Estimates, from a fitted model

ML-estimated IP [eV]:
cesium neodymium iodide Cs3Nd2I9: 5.9
ZrS1.6Se0.4: 6.8
Ge3Sb4: 4.9
Br3GeH5N2Sn: 6.0
NiC3N4H5S: 7.4
zirconium bromide ZrBr4: 7.7
CaF40SbSi48: 5.5
Ge0.9Sn0.1Te: 4.7
SiH6CBr3N: 6.7
CaCuFSe: 4.8
NSbZn3: 4.7
FH4IV4 (P21/c, no. 14): 4.8
Cl2H6N2Sr: 7.2
BeSnAs2: 5.2
ZrSe0.58S1.42: 6.7
BaCl3H6NO (Pc): 7.5
CH6NPdCl3: 6.7
silver bismuth telluride AgBi6Te9: 5.2
strontium palladium oxide SrPdO3: 6.5
K0.8Cs0.2I: 6.5
CF5I3N2Sn: 7.0
rubidium lithium chloride RbLi3Cl4: 8.1
AlCCuN3: 5.6
Br6Cs2Si: 6.9
silver lithium tin sulfide Ag1.18Li0.82SnS3: 6.4
lithium zirconium silver fluoride Li3Zr4Ag2F23: 8.1
Eu3F2O7Ru2: 5.2
CH6NGeBr3: 6.2
As2GeMg: 5.4
barium scandium tin oxide Ba0.97Sc0.03SnO3: 6.8